SnY6Po3S2 (#12)
functional: ML-r²SCAN+rVV10
cohesive energy including spin-orbit coupling: 4.94 eV/atom

ZnCdSr2O2Te2 (#14)
functional: ML-r²SCAN+rVV10
cohesive energy including spin-orbit coupling: 3.89 eV/atom

Tl3Ge2Br7 (I4/mmm)
functional: ML-r²SCAN+rVV10
cohesive energy including spin-orbit coupling: 2.60 eV/atom

ZnAcKSe3 (#63)
functional: ML-r²SCAN+rVV10
cohesive energy including spin-orbit coupling: 4.00 eV/atom